According to ML-HSE06 hybrid DFT, amorphous Al49As28Ta23 oxide (remark: a learned potential made the glass) has an estimated gap with tail states of 4.88 eV.

At the ML-r2SCAN+rVV10 with HSE06 band edges level, monolayer GaS on As(0001) (remark: this method failed a lab check) shows an electron Schottky barrier of 0.76 eV.

At the ML-r2SCAN meta-GGA level, LaRh2Si2 [I4/mmm, tetragonal] shows a direction-averaged coefficient of linear thermal expansion (CLTE) at 300 K of 8.7 ppm/°C.

At the ML-r2SCAN+rVV10 level, La3PtAs4 [Immm] shows a bulk modulus K of 83 GPa.

At the ML-HSE06 + spin-orbit coupling level, Cd0.75Mg0.25Te/Cd0.25Mg0.75Te on CdTe(001) (remark: this method failed a lab check) shows a valence band discontinuity ΔE_v (positive if higher in the first layer) of 0.32 eV.

At the ML-r2SCAN meta-GGA level, amorphous Al18.4La11.5Si8.4O61.7 (remark: a learned potential made the glass) shows an estimated gap with tail states of 4.30 eV.

At the ML-r2SCAN+rVV10 with HSE06 band edges level, Nb2O5(001) [C2/c]/Ca2Sn(001) [Pnma] shows a valence band discontinuity ΔE_v (positive if higher in the film) of -4.06 eV.

According to ML-r2SCAN+D3, amorphous Si₄₈S₄₁Sb₁₁ (remark: a learned potential made the glass) has an estimated band gap excluding tail states of 1.77 eV.

At the ML-r2SCAN+U level, SrLaNiRuO6 [Pc, monoclinic] shows an average electron effective mass of 8.4 mₑ.

According to ML-DD-RSH-CAM, Cl vacancy in Cs5Nb2S4Cl9 [Immm] (remark: further charges may be stable) has an E(-1/0) - E_VBM of 2.38 eV.

At the ML-r2SCAN+rVV10 with HSE06 band edges level, a film of V2AlC(0001) [P63/mmc] on BSb(110) [F-43m] (remark: this method failed a lab check) shows an electron Schottky barrier of 0.91 eV.

According to ML-r2SCAN+rVV10, the InGeAsS (01-18) surface [R3m, rhombohedral] has an ionization energy of 5.23 eV.

According to ML-r2SCAN+rVV10, C14H9IS2 [P-1, triclinic] has an average electron effective mass of 4.2 mₑ.

At the ML-r2SCAN meta-GGA level, La2AuO2Cl [R-3m, rhombohedral] shows an effective mass of holes of 2.56 mₑ.

According to ML-HSE06 with spin-orbit coupling where it matters, averaged at 300 K, over all directions, BeSnS2 [I-42d, tetragonal] has a direction-averaged hole mass from HSE06 of 0.44 mₑ.

According to ML-r2SCAN+rVV10 with HSE06 band edges, a film of ThN(111) [Fm-3m] on BaZnOS(010) [Cmcm] (remark: this method failed a lab check) has an electron Schottky barrier of 0.44 eV.

At the ML-r2SCAN+rVV10 level, CeYCl5 [P21/m, monoclinic] shows an effective mass of holes of 6.2 mₑ.

At the ML-r2SCAN with HSE06's shift level, amorphous Mo89Ta11 oxide (remark: a learned potential made the glass; this method failed a lab check) shows an estimated Tauc gap of 3.91 eV.

At the ML-r2SCAN meta-GGA level, the LaIrIn2 (110) surface [Pbcm, orthorhombic] shows a work function φ of 3.43 eV.

At the ML-r2SCAN meta-GGA level, amorphous CoHfMoB (atomic ratio Co:Hf:Mo:B = 75:10:5:10) (remark: a learned potential made the glass) shows a mass density (ρ) of 9.80 g cm⁻³.

According to ML-r2SCAN meta-GGA, ZnHgS2 [Pmc21, orthorhombic] has a high-frequency dielectric constant of 6.93.

According to ML-HSE06 hybrid DFT, K4P2O7 [P-3m1, trigonal] has an estimated E_g of 6.09 eV.

At the ML-r2SCAN meta-GGA level, ScWN3 [P21/m, monoclinic] shows a static ε_r of 20.4.

According to ML-r2SCAN meta-GGA, Mg2Pt5Ge2 [P4/mmm, tetragonal] has a bulk modulus K of 160 GPa.